# A fitted model's guesses for possibly hypothetical materials

Mg<sub>2</sub>Sn<sub>3</sub>PdSe<sub>9</sub> in P-1, (-111) surface, from the bulk band edges / ML-HSE / valence band maximum below the vacuum level: 6.14 eV
Rb<sub>5</sub>V<sub>3</sub>O<sub>10</sub> in P4<sub>1</sub>2<sub>1</sub>2, (201) surface, from the bulk band edges / ML-HSE / valence band maximum below the vacuum level: 6.50 eV
ScNbS<sub>4</sub> in C2/c, (11-1) surface, from the bulk band edges / ML-r²SCAN / valence band maximum below the vacuum level: 6.38 eV
C2H5CsN3O3PS2 in P-1, (010) surface, from the bulk band edges / ML-r²SCAN+rVV10 / valence band maximum below the vacuum level: 5.80 eV
Y<sub>2</sub>W<sub>4</sub>O<sub>15</sub> in P2<sub>1</sub>/c, (001) surface, from the bulk band edges / ML-r²SCAN / valence band maximum below the vacuum level: 9.16 eV
YNaP2S6 in C2/c, (001) surface, from the bulk band edges / ML-HSE / valence band maximum below the vacuum level: 7.08 eV
Rb<sub>2</sub>PdWS<sub>4</sub> in Fddd, (101) surface, from the bulk band edges / ML-r²SCAN+rVV10 / valence band maximum below the vacuum level: 3.91 eV
CsFeF4 in Pmma, (010) surface, from the bulk band edges / ML-HSE / valence band maximum below the vacuum level: 7.51 eV
YBO3 in P3, (0001) surface, from the bulk band edges / ML-r²SCAN / valence band maximum below the vacuum level: 6.28 eV
TlCrGeSeS<sub>3</sub> in P2<sub>1</sub>/m, (100) surface, from the bulk band edges / ML-r²SCAN / valence band maximum below the vacuum level: 4.68 eV
Ba<sub>2</sub>Sb<sub>2</sub>O<sub>2</sub>Mg<sub>3</sub> in C2/m, (001) surface, from the bulk band edges / ML-r²SCAN+rVV10 / valence band maximum below the vacuum level: 3.38 eV
AuGaSe<sub>2</sub> in Ibam, (121) surface, from the bulk band edges / ML-HSE / valence band maximum below the vacuum level: 5.83 eV
CrBi<sub>2</sub>S<sub>5</sub> in C2/m, (40-3) surface, from the bulk band edges / ML-HSE / valence band maximum below the vacuum level: 5.73 eV
YMgPbF<sub>7</sub> in Cm, (001) surface, from the bulk band edges / ML-r²SCAN / valence band maximum below the vacuum level: 7.67 eV
SrAl<sub>2</sub>S<sub>4</sub> (strontium thioaluminate) in R-3m, (0001) surface, from the bulk band edges / ML-r²SCAN / valence band maximum below the vacuum level: 5.44 eV
CaSmCuS<sub>3</sub> in Pnma, (001) surface, from the bulk band edges / ML-r²SCAN (remark: 4f levels left out) / valence band maximum below the vacuum level: 3.34 eV
Ba<sub>3</sub>In<sub>2</sub>Te<sub>6</sub> in C2/c, (001) surface, from the bulk band edges / ML-HSE / valence band maximum below the vacuum level: 5.06 eV
Na<sub>3</sub>AuH<sub>4</sub> in Pmn2<sub>1</sub>, (001) surface, from the bulk band edges / ML-r²SCAN / valence band maximum below the vacuum level: 3.95 eV
CsLuP2Se7 in C2, (111) surface, from the bulk band edges / ML-HSE / valence band maximum below the vacuum level: 5.81 eV
Sb<sub>2</sub>SeS<sub>2</sub> in Pnma, (100) surface, from the bulk band edges / ML-r²SCAN / valence band maximum below the vacuum level: 5.31 eV
MgMn2Se3 in Immm, (130) surface, from the bulk band edges / ML-r²SCAN+rVV10 / valence band maximum below the vacuum level: 4.82 eV
C<sub>13</sub>H<sub>8</sub>BrI<sub>2</sub>NO in P-1, (12-3) surface, from the bulk band edges / ML-HSE / valence band maximum below the vacuum level: 6.00 eV
SrHfSiO<sub>5</sub> in C2/c, (100) surface, from the bulk band edges / ML-HSE / valence band maximum below the vacuum level: 7.54 eV
K<sub>2</sub>CdF<sub>4</sub> in I4/mmm, (103) surface, from the bulk band edges / ML-r²SCAN+U / valence band maximum below the vacuum level: 6.64 eV
Fe2O3 in Pbcn, (010) surface, from the bulk band edges / ML-r²SCAN / valence band maximum below the vacuum level: 6.61 eV
Sr<sub>5</sub>P<sub>4</sub> in P4/ncc, (201) surface, from the bulk band edges / ML-HSE / valence band maximum below the vacuum level: 3.17 eV
Ba<sub>2</sub>Cd<sub>2</sub>ZnTe<sub>5</sub> in I-4m2, (100) surface, from the bulk band edges / ML-HSE / valence band maximum below the vacuum level: 5.13 eV
Sr2NdBiO6 in R32, (10-14) surface, from the bulk band edges / ML-HSE (remark: 4f levels left out) / valence band maximum below the vacuum level: 6.49 eV
HgIn<sub>4</sub>P<sub>4</sub>S in R3m, (11-20) surface, from the bulk band edges / ML-HSE / valence band maximum below the vacuum level: 5.66 eV
NaNdS<sub>2</sub> in R-3m, (10-11) surface, from the bulk band edges / ML-r²SCAN (remark: 4f levels left out) / valence band maximum below the vacuum level: 5.38 eV
AgInZrS<sub>4</sub> in Imma, (001) surface, from the bulk band edges / ML-HSE / valence band maximum below the vacuum level: 6.29 eV
Cs<sub>3</sub>GdAs<sub>2</sub>S<sub>8</sub> in C2/m, (40-1) surface, from the bulk band edges / ML-r²SCAN+rVV10 / valence band maximum below the vacuum level: 5.06 eV